Ag (111)/monolayer MoSi<sub>2</sub>N<sub>4</sub> contact | ML-r2SCAN+rVV10 with HSE06 band edges (remark: this method failed a lab check) | n-type Schottky barrier height 0.12 eV
Rh (110)/monolayer InSe contact | ML-r2SCAN+rVV10 with HSE06 band edges (remark: this method failed a lab check) | n-type Schottky barrier height 0.70 eV
TaC (100)/monolayer arsenene contact | ML-r2SCAN+rVV10 with HSE06 band edges (remark: this method failed a lab check) | n-type Schottky barrier height 0.29 eV
Td-WTe<sub>2</sub>/monolayer TiS<sub>3</sub> contact | ML-r2SCAN+rVV10 with HSE06 band edges (remark: this method failed a lab check) | n-type Schottky barrier height 0.33 eV
IrTe<sub>2</sub>/monolayer HfSe<sub>2</sub> contact | ML-r2SCAN+rVV10 with HSE06 band edges (remark: this method failed a lab check) | n-type Schottky barrier height 0.30 eV
monolayer MoSi2N4 on Co(0001) | ML-r2SCAN+rVV10 with HSE06 band edges (remark: this method failed a lab check) | n-type Schottky barrier height 0.40 eV
ZrC (100)/monolayer PdSe<sub>2</sub> contact | ML-r2SCAN+rVV10 with HSE06 band edges (remark: this method failed a lab check) | n-type Schottky barrier height 0.86 eV
Bi (01-12)/monolayer TiS<sub>3</sub> contact | ML-r2SCAN+rVV10 with HSE06 band edges (remark: this method failed a lab check) | n-type Schottky barrier height 0.24 eV